Output of a DFT surrogate (not first-principles results):

compound & symmetry & system & theory & remark & result \\
\hline
MgBeSi2As4 & I-4 & (103) surface, from the bulk band edges & ML-HSE06 & - & E$_{vac}$ − E$_{VBM}$ 5.47 eV \\
Cs$_{10}$Sn$_3$O$_{10}$ & P4$_2$/mnm & O vacancy hopping, path: the easiest & ML-r2SCAN on a learned potential's paths & - & migration barrier 0.82 eV \\
crystalline Ti3IrN4 on amorphous HfSiO4 & - & - & ML-r2SCAN & a learned potential made the glass & ideal work of separation with unrelaxed surfaces 1.15 J/m² \\
Ca$_3$Zn$_9$Si$_2$ & Immm & - & ML-r2SCAN & - & bulk modulus K 66 GPa \\